Machine-learning estimates, not calculations

Crystal & Theory & Remark & Work of separation [J/m²] \\
\hline
Ta(110)–Ca-terminated CaTiO3(010) (orthorhombic perovskite type) interface & surrogate r2SCAN+rVV10 & this method failed a lab check: a work of adhesion's change between two substrates & 1.69 \\
PrOI(001)/InF3(11-20) & surrogate r2SCAN+rVV10 & - & 0.42 \\
TbMg(110)/LaMg2(110) & surrogate r2SCAN+rVV10 & - & 1.49 \\
PdTe(0001)/Hf(0001) & surrogate r2SCAN+rVV10 & - & 3.29 \\
F-43m CdTe(110) on P42/mnm ZnF2(100) & surrogate r2SCAN+rVV10 & - & 0.47 \\
Zr2Si(101)/LaPd3(100) & surrogate r2SCAN+rVV10 & - & 3.88 \\
NbB(001)/Nb3B2(110) & surrogate r2SCAN+rVV10 & - & 5.74 \\
PbClF(001)/KZnF3(110) & surrogate r2SCAN+rVV10 & - & 0.63 \\
BaMg2Sb2(10-11)/SrSi6N8(100) & surrogate r2SCAN+rVV10 & - & 0.98 \\
Fm-3m Rb2PtCl6(111) on Fd-3m Ge(111) & surrogate r2SCAN+rVV10 & - & 0.56 \\
SrTl(110)/InSe(0001) [P-6m2] & surrogate r2SCAN+rVV10 & this method failed a lab check: work of separation & 0.66 \\
Ta(100)/Nb3Au(100) & surrogate r2SCAN+rVV10 & - & 4.47 \\